Learned estimates of DFT results (not calculations):

Within ML-r²SCAN+U+rVV10, the (0 1 1) face of Fe<sub>2</sub>CoP<sub>2</sub>O<sub>8</sub> (P1) is found to have a surface energy σ of 0.80 J/m2.